Formula	Symmetry	Case	Theory	Remark	(0/-1) level relative to the valence band maximum [eV]
triclinic In2Mg4O7	P-1, triclinic	O interstitial	ML-r2SCAN with HSE06 band edges	further charges may be stable	2.64
Li3NbO4	I-43m	Fe on Li's site	ML-HSE	further charges may be stable	5.01
tetragonal HfBa2O4	I4/mmm, tetragonal	Ta at the Hf position	ML-r2SCAN with HSE06 band edges	further charges may be stable	4.78
alpha-AlLi3F6	-	Rh at the Al position	ML-HSE	further charges may be stable	6.26
BaY4Si5O17	P21/m	Fe on Ba's site	ML-r2SCAN with HSE06 band edges	further charges may be stable	4.89
cubic InAs	F-43m, cubic	As interstitial	ML-r2SCAN with HSE06 band edges	further charges may be stable	0.68
BaGa2O(BO3)2	R32	O vacancy	ML-HSE	further charges may be stable	5.58
BaMgBiF	P4/nmm	Eu on Bi's site	ML-HSE	further charges may be stable	0.90
MgGeSb2	I-42d	Ni on Mg's site	ML-HSE	further charges may be stable	0.45
triclinic LaP8	P-1, triclinic	P-site vacancy	ML-r2SCAN with HSE06 band edges	further charges may be stable	0.59
monoclinic TaLaBa2O6	P21/c, monoclinic	W at the Ta position	ML-HSE	further charges may be stable	4.30
monoclinic BaB2Se4	Cc, monoclinic	As at the Se position	ML-r2SCAN+rVV10 with HSE06 band edges	further charges may be stable	1.19
monoclinic SnBeF4	P21/m, monoclinic	Be-on-F antisite defect	ML-r2SCAN with HSE06 band edges	further charges may be stable	3.46
monoclinic MgScCN3	P21/m, monoclinic	Li at the Sc position	ML-r2SCAN with HSE06 band edges	further charges may be stable	0.50
hexagonal AlS	P63/mmc, hexagonal	Al-site vacancy	ML-r2SCAN+rVV10 with HSE06 band edges	further charges may be stable	0.51
cubic NbGaBa2O6	Fm-3m, cubic	Ti at the Nb position	ML-r2SCAN with HSE06 band edges	further charges may be stable	0.77